Machine-learning estimates, not calculations

* R-3m NiCl2(0001) on F-43m InSb(111)A: estimated r2SCAN+rVV10 interface separation energy 0.28 J m-2
* orthorhombic CaNb2O4 (010) deposited on rhombohedral InF3 (01-12): estimated r2SCAN+rVV10 interface separation energy 1.69 J m-2